Estimated by a model fitted to DFT

crystal	space group	case	method	remark	result
alpha-quartz SiO2	P3221	nearest-neighbor pair of sulfur replacing an oxygen atom and hafnium in place of one silicon atom	estimated HSE06	shallow levels aren't counted	distance of the +4/+3 level below the conduction band 7.57 eV
diamond-cubic Ge	-	S substitutional neighboring a vanadium substitutional	ML-estimated hybrid DFT (HSE06)	shallow levels aren't counted	charge-state transition level (+/0) under the CBM 0.21 eV
sinoite (Si2N2O)	-	complex of B on the Si site and a Sc atom occupying a Si site	ML-HSE06	shallow levels aren't counted	transition level below conduction band (-1/-2) 4.26 eV
HfO2	Pca21	nearest-neighbour pair of As occupying one Hf site and Ti occupying one Hf site	ML-HSE06	shallow levels aren't counted	CBM-referenced depth of ε(-2/-4) 1.13 eV
diamond	-	nearest-neighbor pair of substitutional Te on the C sublattice and B substituting for C	estimated HSE06	shallow levels aren't counted	+1/0 transition level relative to the CBM (downward) 1.21 eV
beta-SiC	-	Bi on C's site next to Ge on C's site	estimated HSE06	shallow levels aren't counted	transition level below conduction band (+2/+1) 1.88 eV
Cu2O	Pn-3m	extra Fe atom between lattice sites immediately neighbouring In on the Cu sublattice	surrogate HSE06	shallow levels aren't counted	transition level below conduction band (+2/+1) 1.39 eV
monoclinic ZrO2	P21/c	Mg atom occupying a Zr site paired with Zr in place of one O atom	ML-estimated HSE06	shallow levels aren't counted	ε(+6/+4) measured down from the conduction band edge 4.49 eV
Hf0.5Zr0.5O2 in hafnia's polar orthorhombic form, with Hf and Zr in alternate (001) planes	-	one Be atom in an interstitial position directly beside interstitial N	ML-estimated HSE06	shallow levels aren't counted	transition level below conduction band (+3/+1) 3.5 eV
zircon-type hafnium(IV) silicate	-	germanium on the silicon site neighboring vanadium in an interstitial position	ML-predicted HSE06 hybrid DFT	shallow levels aren't counted	double donor level (+/2+) below Ec 3.77 eV
α-Al2O3	-	B atom occupying an Al site paired with interstitial Ni	surrogate HSE06	shallow levels aren't counted	+2/+1 transition level relative to the CBM (downward) 5.06 eV
zinc-blende GaP	F-43m	nearest-neighbor pair of a vacancy on the P site and a F atom occupying a P site	estimated HSE06	shallow levels aren't counted	distance of the +1/0 level below the conduction band 1.15 eV